Predictions of a model fitted to DFT for materials that may not exist (not calculations).

When Cr on Ge's site in GeSi3O8 (P3221) is calculated with ML-HSE06 (remark: further charges may be stable), the acceptor ionization energy (-1/0) is 4.67 eV.